Estimates, from a fitted model

Caption: RbFeGe3O8 unit cell. ML-estimated optical refractive index: 1.78.
Properties of Nd4FeNi2BO11
ML-estimated refractive index n: 2.1
Specification: ML-estimated refractive index of (NH₄)₂WCl₆, 1.8
Eu₂TiO₄ features an ML-estimated refractive index of 2.3.
Meanwhile, the ML-estimated index of refraction of Na₂Mg₂S₃O₁₂ is 1.54.
The ML-estimated refractive index of MoP2H8O4 is of order 1.7.
ML-estimated refractive index of Rb₂Ge₂O₅ is 1.63 at RT.